Estimated by a model fitted to DFT

[surrogate r²SCAN] cubic Rh [Fm-3m], Au–vacancy pair moving on the Rh sublattice, fcc: migration barrier = 1.79 eV
[ML-HSE06] Si [Fd-3m], Mn migration by the interstitial mechanism, diamond-cubic, charge -1: migration barrier = 0.71 eV
[ML-r²SCAN] hexagonal Si3N4 [P63/m], migration of the Ta interstitial, β-phase, neutral charge state: migration barrier = 1.05 eV
[ML-r²SCAN] cubic NiSi2 [Fm-3m], Ga–vacancy pair moving on the Si sublattice, fluorite-type: migration barrier = 1.76 eV